Rough figures, taken from calculations and perturbed at random

Calculations on a complex of a C atom occupying an O lattice site and a Cu interstitial defect in low quartz (SiO$_{2}$) with approximate HSE06 yield a binding energy of the complex (neutral pair from neutral constituents, energy cost of separating the pair) of 3.89 eV. Calculations on a complex of a C atom occupying an O lattice site and a W atom occupying a Hf lattice site in monoclinic HfO$_{2}$ with approximate HSE06 (remark: C_O–W_Hf can rearrange into a lower defect) yield an ε(0/-) − E$_{v}$ of 4.36 eV. With approximate HSE06, we obtain for a complex of a Ga atom occupying an Al lattice site and a missing Al atom in alpha-Al$_{2}$O$_{3}$ (R-3c) (remark: Ga_Al–v_Al can rearrange into a lower defect; v_Al can rearrange into a lower defect) a binding energy of the complex (($\mathrm{Ga_{Al}}$-$\mathrm{v_{Al}}$)$^{0}$ formed from $\mathrm{Ga_{Al}}^{0}$ + $\mathrm{v_{Al}}^{0}$, energy cost of separating the pair) of -0.04 eV. With approximate HSE06, we obtain for Al on Si's site next to Si on C's site in 4H-SiC (P63mc) a binding energy of the complex (($\mathrm{Al_{Si}}$-$\mathrm{Si_{C}}$)$^{+}$ formed from $\mathrm{Al_{Si}}^{0}$ + $\mathrm{Si_{C}}^{+}$, energy cost of separating the pair) of 1.31 eV. Calculations on Al on Ga's site next to Ge on Ga's site in wurtzite GaN (P63mc) with approximate HSE06 yield a binding energy of the complex (E$_{F}$ = E$_{v}$ + E$_{g}$/2, energy cost of separating the pair) of -0.19 eV. Calculations on N on O's site next to interstitial F in monoclinic ZrO2 (P21/c) with approximate HSE06 (remark: N_O–F_i(+3) can rearrange into a lower defect; the host may rearrange around N_O–F_i(+3); N_O–F_i can rearrange into a lower defect; F_i can rearrange into a lower defect) yield a binding energy of the complex (($\mathrm{N_{O}}$-$\mathrm{F_{i}}$)$^{3+}$ formed from $\mathrm{N_{O}}^{4+}$ + $\mathrm{F_{i}}^{-}$, energy cost of separating the pair) of 2.05 eV. With approximate HSE06, we obtain for a complex of a C atom occupying an O lattice site and an Y atom occupying a Zr lattice site in HfZrO$_{4}$ (Pc) (alloy in an ordered configuration) (remark: C_O–Y_Zr(+5) has rearranged away from the named sites; C_O–Y_Zr(+5) may not be converged; the host may rearrange around C_O–Y_Zr(+3)) an ε(5+/3+) − E$_{v}$ of 2.8 eV. With approximate HSE06, we obtain for a complex of a substitutional Sn dopant and a N interstitial defect in diamond cubic Si (Fd-3m) a binding energy of the complex (neutral pair from neutral constituents, energy cost of separating the pair) of 0.39 eV.